Estimated by a model fitted to DFT

[surrogate HSE] rhombohedral LaAlO3, (Ge_La + Mn_La) complex: complex binding energy for (Ge_La–Mn_La)³⁺ from Ge_La⁺ + Mn_La²⁺ (positive if bound) = 0.24 eV
[surrogate HSE] baddeleyite-type HfO2, (B_Hf + Li_i) complex (remark: shallow levels aren't counted): (+/0) donor level below the conduction band = 4.91 eV
[surrogate r²SCAN] GaAs in F-43m, W migration by the interstitial mechanism, zinc-blende, charge 0: migration barrier = 1.35 eV
[ML-HSE] wurtzite ZnO in P6_3mc, (K_i + Ni_i) complex (remark: shallow levels aren't counted): (2+/+) double donor level above the valence band = 1.78 eV
[ML-estimated HSE] θ-Al2O3, Cu interstitial defect next to a vanadium interstitial defect (remark: shallow levels aren't counted): (4+/3+) transition level above the valence band = 1.58 eV
[ML-predicted HSE] beta-Ga2O3 in C2/m, (v_Ga + Li_i) complex: complex binding energy for (v_Ga–Li_i)⁰ from v_Ga⁻ + Li_i⁺ (positive if bound) = 1.69 eV
[surrogate HSE] tetragonal rutile SnO2, (Ba_Sn + S_O) complex: complex binding energy for E_F = E_v + E_g/2 (positive if bound) = 3.09 eV
[estimated HSE] diamond cubic Si in Fd-3m, O on Si's site next to interstitial Cl (remark: shallow levels aren't counted): (0/−) acceptor level above the valence band = 0.95 eV